Surrogate-model predictions

formula  space group  case  method  result
Si  -  (H_i + Cu_i) complex  ML-estimated hybrid DFT (HSE06)  binding energy (positive if they attract) (Cu_i(+1) + H_i(+1) → Cu_i–H_i(+2)) -0.21 eV
monoclinic HfO2  -  (H_i + Te_O) complex  ML-hybrid DFT (HSE06)  binding energy (positive if they attract) (Te_O(+2) + H_i(+1) → Te_O–H_i(+3)) 0.1 eV
bixbyite In2O3  Ia-3  Cl on O's site next to Ge on In's site  ML-hybrid DFT (HSE06)  binding energy (positive if they attract) (Cl_O(+1) + Ge_In(+1) → Cl_O–Ge_In(+2)) -0.34 eV
wurtzite AlN  P63mc  As on N's site next to interstitial C  surrogate hybrid DFT (HSE06)  binding energy (positive if they attract) (As_N(+2) + C_i(+2) → As_N–C_i(+4)) 0.87 eV
cubic ZnS  -  (O_S + Be_Zn) complex  ML-predicted hybrid DFT (HSE06)  binding energy (positive if they attract) (Be_Zn(0) + O_S(0) → Be_Zn–O_S(0)) 0.12 eV
AlAs  -  (F_i + I_As) complex  estimated hybrid DFT (HSE06)  binding energy (positive if they attract) (I_As(+2) + F_i(-1) → I_As–F_i(+1)) 1.02 eV
alpha-quartz GeO2  -  (Fe_i + Al_Ge) complex  estimated hybrid DFT (HSE06)  binding energy (positive if they attract) (Al_Ge(-1) + Fe_i(+2) → Al_Ge–Fe_i(+1)) 2.24 eV
InP  -  (N_P + As_In) complex  ML-estimated hybrid DFT (HSE06)  binding energy (positive if they attract) (As_In(+1) + N_P(0) → As_In–N_P(+1)) 0.28 eV